# Approximate values from a learned model for possibly hypothetical materials (not first-principles results)

Formula & Space group & Method & C13 [GPa] \\
\hline
Er2Nb3Si4 & P4_12_12, tetragonal & ML-r2SCAN & 74 \\
Bi2CMg5 & P4/mmm, tetragonal & ML-r2SCAN & 29 \\
Ca2Si6Ti3 & Cm, monoclinic & ML-r2SCAN & 47 \\
HfMoO5 & P4/n & ML-r2SCAN+U & 38 \\
Ag2GeIn & Cmmm, orthorhombic & ML-r2SCAN & 60 \\
Hf3La2Pd4PtRu & R-3m, rhombohedral & ML-r2SCAN & 91 \\
LaCsO & R-3m & ML-r2SCAN & 6 \\
Ca3YZn4 & P4/mmm & ML-r2SCAN & 29 \\